formula & space group & theory & birefringence Δn \\
\hline
As6V3Y & P21/m & ML-DFT-HSE06 & 0.50 \\
AuLi2O4Sc & I4/mcm & ML-HSE06, of the electrons alone, at long wavelengths & 0.31 \\
CO6Zr2 & P-1 & ML-r2SCAN0, of the electrons alone, at long wavelengths & 0.15 \\
Au2CCl2 & R-3m & ML-r2SCAN and r2SCAN+rVV10 & 0.62 \\
BrLuO3Ra2 & P4/nmm & ML-r2SCAN+U+rVV10 and HSE06 & 0.03 \\
NaO19P5Ti3 & Cm & ML-DFT-r2SCAN & 0.07 \\
CaNa2S4Sn & I-42m & ML-r2SCAN and r2SCAN+rVV10 & 0.03 \\
CdMg3S4 & P-43m & ML-DFT-HSE06 & 0.00 \\
Ba2SnTe2F2 & Cm & ML-DFT-r2SCAN & 0.77 \\
Ca3Ge3O13Zr2 & R-3m & ML-DFT-r2SCAN & 0.03 \\
FeO48SbSn22 & P1 & ML-PBEsol, on the structure from r2SCAN, of the electrons alone, at long wavelengths & 0.06 \\
MnNpO3 & Pnma & ML-DFT-HSE06 & 0.07 \\
As2S11Se3 & P-1 & ML-r2SCAN and r2SCAN+rVV10 & 0.63 \\
BaTiRu3O9 & P-6c2 & ML-DFT-r2SCAN & 0.73 \\
RbBO2 & R-3c & ML-DFT-r2SCAN & 0.09 \\
Cs2Na2PtO4 & P222 & ML-r2SCAN and HSE06 & 0.15 \\
BaNiO6V & P312 & ML-r2SCAN+U & 0.74 \\
CaLiS3Y & C2/m & ML-r2SCAN and HSE06 & 0.05 \\
BaGeSO6 & P4122 & ML-DFT-HSE06 & 0.03 \\
Al4Ca3Ga2O12 & Cccm & ML-DFT-r2SCAN & 0.01 \\
CsGeS4Tm & P212121 & ML-DFT-HSE06 & 0.22 \\
As2Ba2OSr2 & I4/mmm & ML-DFT-HSE06 & 0.15 \\
HfO10Pt4 & P-1 & ML-DFT-HSE06 & 0.28 \\
O8STe3 & P-1 & ML-r2SCAN and r2SCAN+rVV10 & 0.21 \\